Surrogate-model predictions

{"compound": "rutile SnO2", "space_group": "P42/mnm", "system": "interstitial Ti diffusion, +2 charge state", "method": "ML-estimated r2SCAN", "migration barrier [eV]": 1.4}
{"compound": "diamond-cubic Ge", "space_group": "Fd-3m", "system": "interstitial Hf diffusion, +2 charge state", "method": "ML-estimated r2SCAN", "migration barrier [eV]": 1.53}
{"compound": "HfO2", "space_group": "Pca21", "system": "Ti_Hf–Sn_Hf complex", "method": "ML-predicted HSE06", "binding energy (positive if they attract) (Sn_Hf(0) + Ti_Hf(+1) → Sn_Hf–Ti_Hf(+1)) [eV]": 0.14}
{"compound": "wurtzite BeO", "space_group": "P63mc", "system": "C_i–Y_Be complex", "method": "estimated HSE06", "binding energy (positive if they attract) (Y_Be(+1) + C_i(-1) → Y_Be–C_i(0)) [eV]": 1.98}
{"compound": "zinc blende GaP", "system": "Zn_Ga–La_Ga complex", "method": "ML-HSE06", "binding energy (positive if they attract) (Fermi level at the valence band's top) [eV]": 0.2}
{"compound": "zinc blende GaAs", "system": "O_As–Mn_Ga complex", "method": "ML-estimated HSE06", "binding energy (positive if they attract) (Fermi level at mid-gap) [eV]": 0.94}
{"compound": "3C-SiC", "space_group": "F-43m", "system": "N–vacancy pair moving on the Si sublattice, -2 charge state", "method": "ML-r2SCAN", "migration barrier [eV]": 5.35}
{"compound": "hexagonal La2O3", "system": "F_i–Fe_La complex", "method": "ML-predicted HSE06", "binding energy (positive if they attract) (Fe_La(-3) + F_i(-1) → Fe_La–F_i(-4)) [eV]": 0.03}
{"compound": "rhombohedral LaAlO3", "space_group": "R-3c", "system": "Si_Al–Cd_Al complex", "method": "ML-predicted HSE06", "binding energy (positive if they attract) (Fermi level at the conduction band's bottom) [eV]": 0.31}
{"compound": "ceria (CeO2)", "space_group": "Fm-3m", "system": "O_i–O_Ce complex", "method": "ML-predicted HSE06", "remark": "shallow levels aren't counted", "transition level above valence band (0/-2) [eV]": 2.07}
{"compound": "α-GaN", "system": "N_i–K_Ga complex", "method": "ML-predicted HSE06", "remark": "shallow levels aren't counted", "transition level above valence band (0/-1) [eV]": 1.61}
{"compound": "rutile TiO2", "space_group": "P42/mnm", "system": "interstitial vanadium diffusion, +3 charge state", "method": "ML-r2SCAN", "migration barrier [eV]": 1}